Calculated results with some random noise added

formula	symmetry	system	theory	remark	result
w-aluminum nitride	-	nearest-neighbor Hf_{Al}–Ge_{Al} pair	approximate hybrid DFT (HSE06)	-	binding energy (positive if they attract) (Ge_Al(-1) + Hf_Al(+1) → Ge_Al–Hf_Al(0)) 1.09 eV
4H-silicon carbide	-	nearest-neighbor Sc_{Si}–B_{C} pair	approximate hybrid DFT (HSE06)	B_C–Sc_Si can rearrange into a lower defect	binding energy (positive if they attract) (B_C(-1) + Sc_Si(-1) → B_C–Sc_Si(-2)) -1.49 eV
monoclinic hafnia	-	nearest-neighbor Hᵢ–Sr_{Hf} pair	approximate hybrid DFT (HSE06)	-	binding energy (positive if they attract) (Fermi level at the conduction band's bottom) -0.23 eV
ordered Hf₀.₅Zr₀.₅O₂	Pc, No. 7	nearest-neighbor Y_{Hf}–Ta_{Hf} pair, ordered alloy	approximate hybrid DFT (HSE06)	-	binding energy (positive if they attract) (Ta_Hf(0) + Y_Hf(-1) → Ta_Hf–Y_Hf(-1)) -0.16 eV
monoclinic zirconium dioxide	-	nearest-neighbor Hᵢ–Hf_{Zr} pair	approximate hybrid DFT (HSE06)	-	binding energy (positive if they attract) (Fermi level at mid-gap) 0.07 eV
cubic boron nitride	-	nearest-neighbor C_{N}–C_{B} pair	approximate hybrid DFT (HSE06)	-	binding energy (positive if they attract) (Fermi level at mid-gap) 2.41 eV
beta-gallium(III) oxide	C2/m, No. 12	nearest-neighbor Zr_{Ga}–Ti_{Ga} pair	approximate hybrid DFT (HSE06)	-	binding energy (positive if they attract) (Ti_Ga(+1) + Zr_Ga(+1) → Ti_Ga–Zr_Ga(+2)) -0.67 eV
wurtzite GaN	P63mc	P on N's site next to P on N's site	approximate hybrid DFT (HSE06)	-	binding energy (positive if they attract) (P_N(+1) + P_N(+1) → P_N–P_N(+2)) 1.78 eV
tungstenite (tungsten disulfide)	P6₃/mmc, No. 194	nearest-neighbor V_{S}–V_{S} pair	approximate hybrid DFT (HSE06)	-	binding energy (positive if they attract) (v_S(0) + v_S(0) → v_S–v_S(0)) -0.08 eV
carbon (C)	Fd3̄m, No. 227	nearest-neighbor Cᵢ–Al_{C} pair	approximate hybrid DFT (HSE06)	Al_C–C_i(+3) has rearranged away from the named sites; Al_C–C_i(+3) may not be converged	binding energy (positive if they attract) (Al_C(+1) + C_i(+1) + h⁺ → Al_C–C_i(+3)) 4.56 eV
beta-Si3N4	P63/m	vacancy of N next to a vacancy of Si	approximate hybrid DFT (HSE06)	v_Si can rearrange into a lower defect	binding energy (positive if they attract) (Fermi level at mid-gap) 5.19 eV
diamond cubic silicon	Fd3̄m, No. 227	nearest-neighbor B_{Si}–Al_{Si} pair	approximate hybrid DFT (HSE06)	Al_Si–B_Si(0) may not be converged	binding energy (positive if they attract) (between neutral defects) 0.82 eV